Values estimated by a neural network (not simulated directly).

monolayer WSi2N4 on Td-WTe2 by ML-r2SCAN+rVV10 -> unrelaxed work of adhesion 0.27 J/m²